Calculated results with some random noise added

Compound, Case, Method, Remark, Transition level above valence band (+7/+5) [eV]
monoclinic hafnium oxide, Lu_Hf-S_O associate, approximate hybrid DFT (HSE06), Lu_Hf–S_O(+7) may not be converged; the host may rearrange around Lu_Hf–S_O(+5); Lu_Hf–S_O(+5) may not be converged; a level of Lu_Hf–S_O may be missing, 0.46